crystal & symmetry & functional & largest longitudinal g [mV m/N] \\
\hline
AlPtHfLi & P1 & ML-r²SCAN & 17 \\
ScYGe2O7 & P2_1 & ML-r²SCAN & 79 \\
YBO3 & P2_1 & ML-r²SCAN & 34 \\
NbScMg2O6 & P1 & ML-r²SCAN+U and HSE06 & 46 \\
Cs2Mo3O12Te & P6_3 & ML-r²SCAN & 227 \\
Mg3In2S6 & R3 & ML-r²SCAN+rVV10 and r²SCAN & 124 \\
MgLi2Ge & F-43m & ML-r²SCAN & 12 \\
Ti2NdLiO6 & Pmc2_1 & ML-r²SCAN & 74 \\